These calculated values have been blurred a little, so none is exact

Calculations on the fluorine-carbon pair (F(i)–C(O)) in baddeleyite-type HfO2 with approximate HSE06 (remark: the host may rearrange around C_O–F_i(-1); C_O–F_i can rearrange into a lower defect) yield a charge-state transition level (−1/−3) referenced to the VBM of 3.87 eV.